Estimates, from a fitted model

Columns: ML-estimated band gap E_g [eV]; ML-estimated shear modulus [GPa]; ML-estimated formation enthalpy [eV atom⁻¹]; ML-estimated thermal conductivity [W/m·K]; ML-estimated high-frequency dielectric constant
tetragonal AgGa$_{0.19}$In$_{0.81}$Te$_2$ [I$\bar{4}$2d] 1.04 14.8 -0.30 1.18 9
monoclinic LaMn$_{5.6}$O$_{12}$Zn$_{1.4}$ [C2/m] 1.84 61 -2.24 2.56 5.5
CsVAg$_3$BiS$_6$ 1.31 13.4 -0.58 0.284 6.9
Ag$_{0.3}$Na$_{0.7}$AlP$_2$S$_6$ 2.80 11.7 -0.73 1.34 4.8
Ca$_3$La(PO$_4$)$_3$ 7.30 48.6 -3.30 2.38 3.0
AgGaGeTe$_4$ 0.85 16.9 -0.23 1.06 11
GaC$_3$NSeOCl$_5$ 3.76 4.97 -0.55 1.11 3.0
cubic ZrS$_{0.1}$O$_{1.9}$ [Fm$\bar{3}$m] 4.67 92 -3.73 5.1 5.1
Na$_2$In$_2$GeS$_{0.75}$Se$_{5.25}$ 2.52 10.2 -0.81 0.90 5.1
ScH3 [P63cm] 2.31 58 -0.52 12.1 7.2
Ba$_2$TiIrO$_6$ 0.73 65 -2.63 2.66 7.9
BaCl0.1Br0.9I 5.50 12.2 -2.40 0.65 3.7
BiSb$_3$O$_3$ 1.40 26.1 -1.00 2.12 12
Rb$_2$Cu$_2$GeSe$_4$ 1.89 14.4 -0.75 0.79 5.5
ZnGa$_2$GeS$_6$ 3.16 24.5 -0.86 2.12 5.4
H3In(PO4)2 5.37 27.4 -1.97 2.37 2.6
Be0.14Zn0.86O 3.67 51 -1.98 11.7 3.5
AlSBr 4.55 9.0 -1.39 2.54 3.8
Ag$_2$CdGeS$_{0.4}$Se$_{3.6}$ 1.58 14.4 -0.36 0.372 7.2
CoAsO3 3.18 41.1 -1.42 3.82 3.6
BaScAuO3 3.22 41.7 -2.69 2.39 5.0
Ba$_2$F$_2$O$_3$Ti 3.49 33.5 -3.63 2.13 3.4
Ce$_{0.95}$La$_{0.05}$NbO$_4$ 3.24 53 -3.44 2.45 4.3
ZrCu$_4$Tl$_3$Se$_6$ 0.87 18.9 -0.55 0.50 11
K$_3$Ag$_8$Se$_6$ 1.01 12.8 -0.51 0.387 7.2
ordered Zr$_{0.25}$Ti$_{0.75}$O$_2$ 3.40 82 -3.39 3.17 5.7
RbTb$_9$(Cd$_2$Se$_9$)$_2$ 1.90 19.9 -1.73 1.50 6.1
Tb(NaO)3 4.43 39.7 -2.42 3.08 3.0
TmZnAsO 1.81 42.5 -2.00 2.82 9
Zr$_{0.2}$Ti$_{0.8}$Se$_2$ 0.11 23.2 -1.26 2.65 15
KSiTaS$_5$ 1.98 16.7 -1.13 1.13 5.9
BaTlLaGeSe$_4$ 1.85 18.6 -1.40 0.55 7.8